These calculated values have been blurred a little, so none is exact

## m-ZrO2, (H_i–H_i) defect complex
approximate hybrid DFT (HSE06) results
association energy (positive if bound) for H_i¹⁻ + H_i¹⁻ → (H_i-H_i)²⁻: -0.11 eV

## ferroelectric orthorhombic HfO2, (Si_Hf–Sc_Hf) defect complex
approximate hybrid DFT (HSE06) results
association energy (positive if bound) for Sc_Hf¹⁻ + Si_Hf¹⁺ → (Sc_Hf-Si_Hf)⁰: 0.16 eV

## wurtzite GaN [P63mc], Al on Ga's site next to interstitial N
approximate hybrid DFT (HSE06) results
association energy (positive if bound) for Al_Ga⁰ + N_i¹⁺ → (Al_Ga-N_i)¹⁺: -0.09 eV

## 3C-SiC [F-43m], vacancy of Si next to a vacancy of Si
approximate hybrid DFT (HSE06) results
remark: v_Si–v_Si(0) can rearrange into a lower defect; v_Si(+1) can rearrange into a lower defect; v_Si can rearrange into a lower defect
association energy (positive if bound) for Fermi energy at the valence band edge: -0.16 eV

## AlAs, (V_As–Si_Al) defect complex
approximate hybrid DFT (HSE06) results
remark: Si_Al–v_As can rearrange into a lower defect
association energy (positive if bound) for neutral defects: 2 eV

## alpha-quartz SiO2, (S_O–F_O) defect complex
approximate hybrid DFT (HSE06) results
remark: the host may rearrange around F_O(0)
association energy (positive if bound) for neutral defects: 0.71 eV

## Si, (Fe_i–Ge_Si) defect complex
approximate hybrid DFT (HSE06) results
association energy (positive if bound) for Ge_Si⁰ + Fe_i¹⁺ → (Ge_Si-Fe_i)¹⁺: -0.02 eV

## α-SnO [P4/nmm], (V_O–In_Sn) defect complex
approximate hybrid DFT (HSE06) results
association energy (positive if bound) for In_Sn¹⁻ + V_O²⁺ → (In_Sn-V_O)¹⁺: 0.76 eV

## AlN, (S_N–C_N) defect complex
approximate hybrid DFT (HSE06) results
association energy (positive if bound) for neutral defects: 4.35 eV

## tetragonal SrTiO3, (H_i–V_Ti) defect complex
approximate hybrid DFT (HSE06) results
remark: sensitive to the host's soft mode; the perfect host can distort, which the reference lacks; v_Ti can rearrange into a lower defect
association energy (positive if bound) for Fermi energy at mid-gap: 1.23 eV

## ordered Hf0.5Zr0.5O2 [Pc], (V_Zr–V_O) defect complex, compositionally ordered alloy
approximate hybrid DFT (HSE06) results
remark: v_Zr can rearrange into a lower defect
association energy (positive if bound) for V_O⁰ + V_Zr⁴⁻ → (V_O-V_Zr)⁴⁻: 0.06 eV